formula & space group & theory & interband ε_2 at 5 eV \\
\hline
orthorhombic Li₂Ga₈Sn & Cmmm & ML-DFT (r2SCAN) & 3.11 \\
rhombohedral CaLaAl₇Fe₉Pt₃ & R3̄m & ML-DFT (r2SCAN) & 7.04 \\
orthorhombic MnCo₄Ga₃ & Cmm2 & ML-DFT (r2SCAN) & 9.7 \\
rhombohedral Mn₃Ni₄Tl & R3̄m & ML-DFT (r2SCAN) & 7.74 \\